Estimates, from a fitted model

For each compound: ML-estimated highest Γ-point phonon frequency [THz]; ML-estimated shear modulus [GPa]
TbMnS₃ = 10.7, 38.4
Na2MgH16B4 = 71.5, 11.0
Gd2MgSnO6 = 20.1, 82
Rb₃Re₃Si₂O₁₆ = 33.8, 23.9
Mo₀.₆W₀.₄C₁.₀₀₇ = 20.7, 275
BaCu₂Se₃ = 6.56, 19.3
K₂Pd₀.₄Pt₀.₆Br₆ (Fm-3m) = 7.75, 7.1
CaFe₂Ge₂O₈ = 26.0, 44.8
Pb₂SI₂ = 6.64, 10.3
Ba₀.₉₉Sr₀.₀₁O = 4.78, 36.0
SrHf(PbO3)3 (P-6c2) = 20.6, 44.8
K2Na2B2O5 = 38.6, 22.6
DyAl₂V₃O₁₂ = 29.8, 57
Na₀.₂K₃.₈ZnP₂ = 12.5, 8.6
Sr₆Al₇Ga₃O₂₁ = 26.7, 45.0
LiBr0.67Cl0.33 = 6.39, 17.7